Estimates, from a fitted model

-- ML-estimated heat conductivity of Sr4SiAs4 is 1.28 W/(m K)

IIRC the ML-estimated thermal conductivity k of Mg3Eu2Si3O12 is around 7.3 W/(m K).

Hint: RbCeF4 has an ML-estimated thermal conductivity of 0.037 W/(cm K).

Sm3Al5O12 (room temperature) — ML-estimated thermal conductivity: 14.1 W/(m K)

BrNa6O6Rb is described by an ML-estimated thermal conductivity of 0.0333 W/(cm K).

Cd0.5Ni0.5F2 shows an ML-estimated heat conductivity of around 3.3 W/(m K).

"NbMnTe2","ML-estimated thermal conductivity","2.48 W m⁻¹ K⁻¹"

Update: Pr2Sb4Ni7 ML-estimated thermal conductivity is 0.12 W/(cm K).